Q: What does an ML model of a learned potential give for amorphous Si39Y25La19Ba17 oxide?
A: The dens. is 4.5 g cm⁻³.